Pt3Ni on amorphous ZrO2 with 4.5 O/nm² between them | ML-r²SCAN (remark: a learned potential made the glass; this method failed a lab check) | effective work function of the metal on the dielectric: 5.70 eV
Rb2AgVS4 (Fddd) | ML-r²SCAN | clamped-ion permittivity ε∞ computed with the r2SCAN functional: 4.22
CrP2O6 (P-31m) | ML-HSE06 | ε_inf: 3.09
Ni2B contact on CdS(0001) | ML-r²SCAN | interfacial energy per unit area (γ_int): 1.42 J m-2
Zr (P63/mmc, no. 194), isolated Ru solute atom | ML-r²SCAN | dissolution energy from the elemental solute: 0.43 eV
CrGa2V (P3m1, no. 156) | ML-r²SCAN | compression modulus: 100 GPa
film of Cd(0001) on NaTaO3(010) (orthorhombic perovskite type) | ML-r²SCAN+rVV10 with HSE06 band edges | electron barrier height: 0.46 eV
Cd2CsF8Y (Fm-3m, no. 225) | ML-r²SCAN+rVV10 | electron band mass: 0.57 m0